In place of calculations or measurements, all entries below give a machine-learned model's estimate of what the named method would yield. Some random noise has been added.

Method: ML-estimated r2SCAN; property: work of separation (relaxed, with the impurity staying on whichever surface gives the lower energy); structure: the Al<sub>3</sub>Sc(111)/C49-type TiSi<sub>2</sub>(010) interface with 6.2 atoms/nm² of oxygen (remark: not checked against measurements); value: about 1.4 J m⁻².
The table lists the ML-estimated r2SCAN+rVV10 relaxed work of separation for a film of Sn(100) on β-gallia-type Ga<sub>2</sub>O<sub>3</sub>(100) with chlorine at 3/4 monolayer coverage at the interface (remark: this method failed a lab check: a work of adhesion's change between two substrates) as 0.6 J m⁻².
The entry for Cu(001) deposited over 1.1e15 zirconium atoms per square centimetre on VN(110) (remark: this method has passed no lab check, and failed one on pairs that react) records the ML-estimated r2SCAN+rVV10 relaxed adhesion energy (work per area to split the interface, minimized over which surface keeps the impurity) as 4.2 J m⁻².
For CuAu(101) deposited over chlorine at a dose of 8.6e14 cm^-2 on rock salt-type TaN(110) (remark: this method has passed no lab check, and failed one on pairs that react), the ML-estimated r2SCAN+rVV10 relaxed separation work is 0.9 J m⁻².
The table lists the ML-estimated r2SCAN+rVV10 relaxed separation work (lower of the values for leaving the impurity on the film or on the substrate) for Ni(001) deposited over aluminum at 12.6 atoms per nm² on corundum-type Al<sub>2</sub>O<sub>3</sub>(11-20) (remark: this method failed a lab check: a work of adhesion's change between two substrates) as about 2.2 J m⁻².
For an interface holding 3.0e14 aluminum atoms per square centimetre between Re(0001) and Hf-terminated SrHfO<sub>3</sub>(010) (remark: this method failed a lab check: a work of adhesion's change between two substrates), we find the ML-estimated r2SCAN+rVV10 relaxed work of separation to be 1.9 J m⁻².
The ML-estimated r2SCAN functional places the separation energy per unit area (after relaxation, impurity kept on the side that minimizes the energy) for Ru(0001) in contact with PbO(001) across an interface containing sulfur at 1/2 monolayer coverage (remark: not checked against measurements) at 0.1 J m⁻².
The predicted work of separation after relaxation for the Nb(110)/TiO2-terminated BaTiO<sub>3</sub>(001) interface after the addition of nitrogen impurities at 1.3e15 cm⁻² (remark: not checked against measurements), using ML-estimated r2SCAN, is about 0.7 J m⁻².
At the ML-estimated r2SCAN level, the work of separation for the RuAl(110)-on-B-terminated ZrB<sub>2</sub>(0001) interface carrying titanium impurities at 4.2e14 cm⁻² (remark: not checked against measurements) is about 2.77 J m⁻².
For reference, the ML-estimated r2SCAN+rVV10 relaxed separation energy per unit area for Nb(110) in contact with Mo<sub>2</sub>C(111) across an interface containing a sheet density of 1.0e15 boron atoms per cm² (remark: this method has passed no lab check, and failed one on pairs that react) is about 4.70 J m⁻².
With exchange and correlation described by ML-estimated r2SCAN+rVV10, the film-substrate work of separation (including relaxation, with the impurity remaining on the surface where it is more stable) for Cd(0001) in contact with B-terminated ScB<sub>2</sub>(11-21) across an interface containing 0.91 ML of chlorine (remark: this method has passed no lab check, and failed one on pairs that react) is 1.3 J m⁻².
Turning to a layer of Rh(111) on a substrate of LaAlO<sub>3</sub>(10-14) with sulfur at a coverage of 0.45 ML sandwiched between them (remark: not checked against measurements), the ML-estimated r2SCAN separation energy per unit area (after relaxation, impurity kept on the side that minimizes the energy) amounts to 0.1 J m⁻².
The value we adopt for the ML-estimated r2SCAN+rVV10 relaxed film-substrate work of separation of Cd(0001) deposited over 3.8e14 nitrogen atoms per square centimetre on B-terminated ZrB<sub>2</sub>(0001) (remark: this method has passed no lab check, and failed one on pairs that react) is 1.26 J m⁻².
